Estimated by a model fitted to DFT

1. monoclinic HfO2 in P21/c, P-on-O substitution with the Be-on-Hf substitution as its nearest neighbour: surrogate HSE06 energy released by the reaction Be_Hf(-2) + P_O(+3) → Be_Hf–P_O(+1) 4.23 eV
2. 4H-SiC, Si on the C site paired with a Li interstitial: ML-predicted HSE06 energy gain upon Si_C(0) + Li_i(-1) → Si_C–Li_i(-1) 0.52 eV
3. c-Si, O on the Si sublattice next to the As_Si substitutional defect: ML-predicted HSE06 association energy for As_Si(+1) + O_Si(-1) + e⁻ → As_Si–O_Si(-1) 1.76 eV